ML-r²SCAN gives FSnY2 (R-3m) a cohesive energy E_c of 4.99 eV atom⁻¹.
ML-r²SCAN predicts that Al2CS (R-3m) has a cohesive energy E_c of 5.13 eV atom⁻¹.
ML-r²SCAN predicts that AlB5O4 (P-1) has a cohesive energy E_c of 6.30 eV atom⁻¹.
ML-r²SCAN predicts that La3PdSi2 (Pnma) has a cohesive energy E_c of 5.05 eV atom⁻¹.
ML-r²SCAN predicts that Co2Ta4C3 (P63/mmc) has a cohesive energy E_c of 7.53 eV atom⁻¹.
ML-r²SCAN+rVV10 predicts that Br7Cs3Tc (Cm) has a cohesive energy E_c of 3.13 eV atom⁻¹.
ML-r²SCAN+rVV10 gives Cu3FRb2S2 (R-3m) a cohesive energy E_c of 3.67 eV atom⁻¹.
ML-r²SCAN gives F17In7O2 (C2/c) a cohesive energy E_c of 4.13 eV atom⁻¹.
ML-r²SCAN+rVV10 gives C4H6O4Zn (P21/c) a cohesive energy E_c of 4.57 eV atom⁻¹.
ML-r²SCAN predicts that Ca12Ge3H4O20 (P-4) has a cohesive energy E_c of 5.30 eV atom⁻¹.
ML-r²SCAN+rVV10 predicts that CuIn4K3Se8 (P21) has a cohesive energy E_c of 3.38 eV atom⁻¹.
ML-r²SCAN predicts that Co3NbSi3Ta2 (Pnma) has a cohesive energy E_c of 6.32 eV atom⁻¹.
ML-r²SCAN gives Pt3Ag2Ga (P-3m1) a cohesive energy E_c of 4.55 eV atom⁻¹.
ML-r²SCAN gives HgNb3O13Rb3Te (Pccn) a cohesive energy E_c of 5.11 eV atom⁻¹.
ML-r²SCAN predicts that AgInLa4 (C2/m) has a cohesive energy E_c of 3.80 eV atom⁻¹.
ML-r²SCAN+rVV10 predicts that Gd4Ni6Sc2Sn (Pbam) has a cohesive energy E_c of 4.97 eV atom⁻¹.
ML-r²SCAN+rVV10 predicts that Cl6FrHPt (P3m1) has a cohesive energy E_c of 2.93 eV atom⁻¹.
ML-r²SCAN gives Rh2Ag6Zn3Si2 (Pmma) a cohesive energy E_c of 3.37 eV atom⁻¹.
ML-r²SCAN+rVV10 predicts that Al2PoS5 (P2/c) has a cohesive energy E_c of 3.95 eV atom⁻¹.
ML-r²SCAN gives Al3Ba4Mg2Nb3O18 (Cc) a cohesive energy E_c of 6.27 eV atom⁻¹.
ML-r²SCAN gives Au2La3O6S6Sc3 (Cmc21) a cohesive energy E_c of 5.90 eV atom⁻¹.
ML-r²SCAN predicts that Ba6LiMg25Ru3 (P1) has a cohesive energy E_c of 2.14 eV atom⁻¹.
ML-r²SCAN predicts that Al6HfNb3 (R-3m) has a cohesive energy E_c of 5.14 eV atom⁻¹.
ML-r²SCAN predicts that GeN (R3) has a cohesive energy E_c of 4.35 eV atom⁻¹.
ML-r²SCAN+rVV10 predicts that CdHg3S4 (Pmn21) has a cohesive energy E_c of 2.34 eV atom⁻¹.
ML-r²SCAN gives Pt5SY3 (P4/nmm) a cohesive energy E_c of 6.20 eV atom⁻¹.
ML-r²SCAN gives BaLiMg4Tl (P63/mmc) a cohesive energy E_c of 1.92 eV atom⁻¹.
ML-r²SCAN+rVV10 gives SbSrZn (C2/m) a cohesive energy E_c of 2.92 eV atom⁻¹.
ML-r²SCAN gives Ge2O7ScY (P2/c) a cohesive energy E_c of 6.06 eV atom⁻¹.
ML-r²SCAN predicts that CrP2RuSr (I-4m2) has a cohesive energy E_c of 4.58 eV atom⁻¹.
ML-r²SCAN predicts that Hf3InO (Cmcm) has a cohesive energy E_c of 6.12 eV atom⁻¹.
ML-r²SCAN gives NiWSi (F-43m) a cohesive energy E_c of 5.91 eV atom⁻¹.